Estimated by a model fitted to DFT

* Cd(0001)/NiSi(210) (MnP type) interface: ML-predicted r²SCAN+rVV10 (remark: this method has passed no lab check, and failed one on pairs that react) interfacial work of separation 1.83 J m-2
* Li(110) on TiSi(210) (FeB structure): ML-predicted r²SCAN+rVV10 (remark: this method has passed no lab check, and failed one on pairs that react) interfacial work of separation 1.82 J m-2
* SrP(10-10)/BaMgF₄(010): ML-predicted r²SCAN+rVV10 interfacial work of separation 0.87 J m-2
* P43212 Cu2S(101) on Fm-3m LiF(100): ML-predicted r²SCAN+rVV10 interfacial work of separation 0.17 J m-2
* RuO₂(110)/ScSe(100): ML-predicted r²SCAN+rVV10 interfacial work of separation 3.31 J m-2
* R-3 ScCl3(0001) on Pmc21 AlInN2(110) [wurtzite (10-10)]: ML-predicted r²SCAN+rVV10 interfacial work of separation 0.37 J m-2
* Ti₂O(0001)/δ-NbN(100): ML-predicted r²SCAN+rVV10 interfacial work of separation 3.88 J m-2
* TaAs₂(10-1)/NdZn(111): ML-predicted r²SCAN+rVV10 interfacial work of separation 2.38 J m-2
* Pd(001)/TiSi₂(111) (C54 structure) interface: ML-predicted r²SCAN+rVV10 (remark: this method has passed no lab check, and failed one on pairs that react) interfacial work of separation 4.32 J m-2
* cubic La₂O₃(110)/Rb₂S(110): ML-predicted r²SCAN+rVV10 interfacial work of separation 0.84 J m-2
* P42/mnm MoO2(001) on Pm-3m Cu3Au(100): ML-predicted r²SCAN+rVV10 interfacial work of separation 1.81 J m-2
* TiGa₃(101)/Ti₅Te₄(110): ML-predicted r²SCAN+rVV10 interfacial work of separation 1.32 J m-2
* Ni(001)/C-terminated WC(0001) (tungsten carbide type) interface: ML-predicted r²SCAN+rVV10 (remark: this method has passed no lab check, and failed one on pairs that react) interfacial work of separation 6.43 J m-2
* Bi₂Ir₂O₇(111)/hexagonal MoTe₂(0001): ML-predicted r²SCAN+rVV10 (remark: this method failed a lab check: work of separation) interfacial work of separation 0.66 J m-2
* Pm-3m HfRu(111) on Fd-3m YRh2(111): ML-predicted r²SCAN+rVV10 interfacial work of separation 3.61 J m-2
* P63/mmc InGaO3(11-20) on I-42d CdSnP2(100): ML-predicted r²SCAN+rVV10 interfacial work of separation 1.11 J m-2